Within ML-r2SCAN, SrGd2HfO6 (space group R3) (300 K) is found to have a lattice contribution to the thermal conductivity with 100 nm grains of 3.52 W/(m·K).

Ba2IO3Bi (space group Pnma) (300 K) was studied in ML-r2SCAN, where its lattice contribution to the thermal conductivity with 100 nm grains equals 1.16 W/(m·K).

SrTaF7 (space group Pa-3) (300 K) was studied in ML-r2SCAN, where its lattice contribution to the thermal conductivity with 100 nm grains equals 1.00 W/(m·K).

Within ML-r2SCAN+U, CaNdNiFeO6 (space group Pc) (300 K) is found to have a lattice contribution to the thermal conductivity with 100 nm grains of 2.85 W/(m·K).

Within ML-r2SCAN, palmierite-type barium phosphate (300 K) is found to have a lattice contribution to the thermal conductivity with 100 nm grains of 1.67 W/(m·K).

barium yttrium oxide (space group Fd-3m) (300 K) was studied in ML-r2SCAN, where its lattice contribution to the thermal conductivity with 100 nm grains equals 5.1 W/(m·K).

Within ML-r2SCAN, Mg2MnGeS5 (space group Cc) (at 300 K) is found to have a lattice contribution to the thermal conductivity with 100 nm grains of 2.47 W/(m·K).

ruthenium disulfide (space group Pa-3) (300 K) was studied in ML-r2SCAN, where its lattice contribution to the thermal conductivity with 100 nm grains equals 16.0 W/(m·K).

Mg2SbH (space group P4/nmm) (300 K) was studied in ML-r2SCAN+rVV10, where its lattice contribution to the thermal conductivity with 100 nm grains equals 2.38 W/(m·K).

Within ML-r2SCAN, Sr2Al2O5 (space group P43212) (300 K) is found to have a lattice contribution to the thermal conductivity with 100 nm grains of 2.37 W/(m·K).

Cr2MoGeO6 (space group P1) (300 K) was studied in ML-r2SCAN+U, where its lattice contribution to the thermal conductivity with 100 nm grains equals 6.8 W/(m·K).

Within ML-r2SCAN, Ba2Al2O5 (space group Fmmm) (300 K) is found to have a lattice contribution to the thermal conductivity with 100 nm grains of 2.33 W/(m·K).

Ca4CdSe5 (space group R3m) (at 300 K) was studied in ML-r2SCAN+rVV10, where its lattice contribution to the thermal conductivity with 100 nm grains equals 2.76 W/(m·K).

Sr3(NbO4)2 (space group R-3m) (at 300 K) was studied in ML-r2SCAN, where its lattice contribution to the thermal conductivity with 100 nm grains equals 1.27 W/(m·K).

SrCaNiO3 (space group P21) (300 K) was studied in ML-r2SCAN, where its lattice contribution to the thermal conductivity with 100 nm grains equals 2.75 W/(m·K).

Within ML-r2SCAN, C6H6CdN4 (space group P-1) (300 K) is found to have a lattice contribution to the thermal conductivity with 100 nm grains of 1.11 W/(m·K).

Ag2MgSiSe4 (space group I-42m) (300 K) was studied in ML-r2SCAN+rVV10, where its lattice contribution to the thermal conductivity with 100 nm grains equals 0.59 W/(m·K).

Within ML-r2SCAN, Sr3Ca2Y10O20 (space group C2/m) (300 K) is found to have a lattice contribution to the thermal conductivity with 100 nm grains of 3.11 W/(m·K).

Within ML-r2SCAN, TlMgAlF6 (space group P31m) (at 300 K) is found to have a lattice contribution to the thermal conductivity with 100 nm grains of 1.61 W/(m·K).

Within ML-r2SCAN, GaBi2O4F (space group P4/mmm) (300 K) is found to have a lattice contribution to the thermal conductivity with 100 nm grains of 3.20 W/(m·K).

Within ML-r2SCAN, Ca12Be17O29 (space group F-43m) (300 K) is found to have a lattice contribution to the thermal conductivity with 100 nm grains of 3.73 W/(m·K).

Within ML-r2SCAN+rVV10, Sr2InGaS5 (space group Cmc21) (300 K) is found to have a lattice contribution to the thermal conductivity with 100 nm grains of 1.12 W/(m·K).

Within ML-r2SCAN, potassium metaarsenate (space group R-3) (300 K) is found to have a lattice contribution to the thermal conductivity with 100 nm grains of 4.9 W/(m·K).

Within ML-r2SCAN+rVV10, scandium oxychloride (space group Pmmn) (300 K) is found to have a lattice contribution to the thermal conductivity with 100 nm grains of 6.2 W/(m·K).